formula; symmetry; case; theory; defect formation energy [eV]
monoclinic Sr9Ca15LaCuPd4; Pm; neutral vacancy on the copper sublattice (V(Cu)), under copper-rich conditions; ML-r2SCAN meta-GGA; 0.29
orthorhombic Ag2CdSiTe2S2; Fmm2; neutral vacancy on the sulfur sublattice (V(S)), under sulfur-rich conditions; ML-r2SCAN+rVV10; 2.23
rhombohedral Ba2Sr3Mn5N15; R-3; neutral vacancy on the nitrogen sublattice (V(N)), under nitrogen-rich conditions; ML-r2SCAN meta-GGA; 0.08
Rb4Na3CaPt8; Pm; neutral Na vacancy, Na-rich; ML-r2SCAN meta-GGA; 0.99